Properties predicted by machine learning for possibly hypothetical materials (not calculations).

ML-r²SCAN with HSE06 band edges predicts that ZrRh₃ deposited on β-Ga₂O₃(100) (remark: this method failed a lab check) has an n-type SBH of 0.36 eV.
ML-r²SCAN with HSE06 band edges predicts that Zr₂Si deposited on ZnO(0001) (remark: this method failed a lab check) has an n-type SBH of -0.54 eV.
ML-r²SCAN with HSE06 band edges predicts that Ni₅Ga₃ deposited on In₂AsP(001) (remark: this method failed a lab check) has an n-type SBH of 0.03 eV.
ML-r²SCAN with HSE06 band edges predicts that TiC on F-terminated diamond(110) (remark: this method failed a lab check) has an n-type SBH of 1.81 eV.
ML-r²SCAN with HSE06 band edges predicts that TaC deposited on GaN(0001̄) (remark: this method failed a lab check) has an n-type SBH of 0.84 eV.
ML-r²SCAN with HSE06 band edges gives ScZn12 on ZnTe(001) (remark: this method failed a lab check) an n-type SBH of 0.96 eV.
ML-r²SCAN with HSE06 band edges gives Zr₃In deposited on Ga₂AsP(110) (remark: this method failed a lab check) an n-type SBH of 0.91 eV.
ML-r²SCAN with HSE06 band edges gives ZrB12 on Cd2SeTe(110) (remark: this method failed a lab check) an n-type SBH of -0.24 eV.
ML-r²SCAN with HSE06 band edges gives Sc₅Si₃ deposited on Si(111), with segregated As (remark: this method failed a lab check) an n-type SBH of 0.23 eV.
ML-r²SCAN with HSE06 band edges predicts that Ru₂Si deposited on β-Ga₂O₃(100) (remark: this method failed a lab check) has an n-type SBH of 0.42 eV.
ML-r²SCAN with HSE06 band edges gives MoNi4 on GaAs(110) (remark: this method failed a lab check) an n-type SBH of 0.58 eV.
ML-r²SCAN with HSE06 band edges gives HfH₂ deposited on diamond(110) (remark: this method failed a lab check) an n-type SBH of 4.42 eV.
ML-r²SCAN with HSE06 band edges gives TiGa₃ deposited on H-terminated diamond(111) (remark: this method failed a lab check) an n-type SBH of 4.85 eV.
ML-r²SCAN with HSE06 band edges gives YGa₆ deposited on Si(111), with segregated Cl (remark: this method failed a lab check) an n-type SBH of 0.43 eV.
ML-r²SCAN with HSE06 band edges predicts that VNi₂ deposited on GaP(100) (remark: this method failed a lab check) has an n-type SBH of 1.21 eV.
ML-r²SCAN with HSE06 band edges gives ErH₂ deposited on SiGe(110) (remark: this method failed a lab check; 4f levels left out) an n-type SBH of 0.58 eV.
ML-r²SCAN with HSE06 band edges predicts that NiP deposited on SiGe(110) (remark: this method failed a lab check) has an n-type SBH of 0.70 eV.
ML-r²SCAN with HSE06 band edges predicts that YPt3 on diamond(111) (remark: this method failed a lab check) has an n-type SBH of 4.17 eV.
ML-r²SCAN with HSE06 band edges predicts that Zr₂Si deposited on AlN(0001̄) (remark: this method failed a lab check) has an n-type SBH of 1.96 eV.
ML-r²SCAN with HSE06 band edges gives Os deposited on GaN(0001̄) (remark: this method failed a lab check) an n-type SBH of 1.23 eV.
ML-r²SCAN with HSE06 band edges gives ErZn₁₂ deposited on Ga₂AsP(001) (remark: this method failed a lab check; 4f levels left out) an n-type SBH of 0.89 eV.
ML-r²SCAN with HSE06 band edges predicts that WSi2 on ZnTe(110) (remark: this method failed a lab check) has an n-type SBH of 1.16 eV.
ML-r²SCAN with HSE06 band edges gives Ir deposited on AlN(0001̄) (remark: this method failed a lab check) an n-type SBH of 3.06 eV.
ML-r²SCAN with HSE06 band edges predicts that Au₅Sn deposited on 3C-SiC(100) (remark: this method failed a lab check) has an n-type SBH of 0.33 eV.